Values estimated by a neural network for materials that may not exist (not first-principles results).

| compound | symmetry | system | method | remark | result |
|---|---|---|---|---|---|
| LaCuMg2S4 | Cmcm | - | ML-SCAN | - | estimated E_gap 1.39 eV |
| BaAs4Se7 | Pmn21 | - | ML-HSE | - | estimated E_gap 1.53 eV |
| Ru3Ni/HfO2 | - | - | ML-r²SCAN | a learned potential made the glass; this method failed a lab check | effective metal work function 4.37 eV |
| ordered Hg0.25Zn0.75Se | P2_1/c | 300 K | ML-r2SCAN+rVV10 | - | isotope-pure lattice thermal conductivity (LTC) 1.67 W/(m·K) |